{"compound": "hexagonal Co (0001) contact on cubic SrTe (100), lattice match 2", "method": "ML-r²SCAN+rVV10 with HSE06 band edges", "remark": "this method failed a lab check", "n-type barrier height [eV]": 0.48}
{"compound": "orthorhombic Pd₃B (010) contact on orthorhombic PdSe₂ (001)", "method": "ML-r²SCAN+rVV10 with HSE06 band edges", "remark": "this method failed a lab check", "n-type barrier height [eV]": 0.27}
{"compound": "δ-NbN (100) contact on cubic BaO (100), lattice match 2", "method": "ML-r²SCAN+rVV10 with HSE06 band edges", "remark": "this method failed a lab check", "n-type barrier height [eV]": 0.30}
{"compound": "P6/mmm AlB2(10-11) on P-3m1 CaMg2N2(10-11), fit 4", "method": "ML-r²SCAN+rVV10 with HSE06 band edges", "remark": "this method failed a lab check", "n-type barrier height [eV]": 1.83}
{"compound": "fcc Pt (100) contact on zinc-blende AlSb (110)", "method": "ML-r²SCAN+rVV10 with HSE06 band edges", "remark": "this method failed a lab check", "n-type barrier height [eV]": 0.97}
{"compound": "α2-Ti₃Al (0001) contact on cubic SnF₃ (111)", "method": "ML-r²SCAN+rVV10 with HSE06 band edges", "remark": "this method failed a lab check", "n-type barrier height [eV]": 0.99}
{"compound": "hexagonal TaB₂ (0001) contact on cubic Ag₃PO₄ (100)", "method": "ML-r²SCAN+rVV10 with HSE06 band edges", "remark": "this method failed a lab check", "n-type barrier height [eV]": 0.24}
{"compound": "hexagonal NiAs (101̄0) contact on wurtzite-derived Zn₂PN₃ (100)", "method": "ML-r²SCAN+rVV10 with HSE06 band edges", "remark": "this method failed a lab check", "n-type barrier height [eV]": 2.49}